Estimated by a model fitted to DFT

1. 4H-carborundum [P6_3mc, No. 186], La diffusing interstitially, q=+1: surrogate DFT (r2SCAN) migration barrier 2.3 eV
2. quartz (silicon dioxide) [P3_221, No. 154], S_{O}–Ag_{Si}: surrogate hybrid DFT (HSE06) pair binding energy for Fermi energy at mid-gap (energy released on pairing) 3.15 eV
3. cubic yttrium(III) oxide [Ia-3, No. 206], Sc_{Y}–K_{Y}: ML-hybrid DFT (HSE06) (remark: shallow levels aren't counted) E(-/2-) - E_VBM 1.39 eV
4. tetragonal zirconium orthosilicate [I4_1/amd, No. 141], Y_{Si}–Cu_{Zr}: surrogate hybrid DFT (HSE06) (remark: shallow levels aren't counted) E(+/0) - E_VBM 0.64 eV